Predictions of a model fitted to DFT for known or invented materials (not calculations):

Task: estimate the ML-r2SCAN+D3 result for non-crystalline Ge42Sb23Te21Se14 (remark: a learned potential made the glass).
Answer: ΔEf 0.02 eV atom⁻¹